Neural-network predictions for materials that may not exist (not first-principles results)

According to ML-r2SCAN+U, barium iron tantalate in Fm-3m, cubic has a bulk elastic modulus of 168 GPa. At the ML-r2SCAN+rVV10 level, La4AsTe2Se in P2/m, monoclinic shows a bulk elastic modulus of 66 GPa.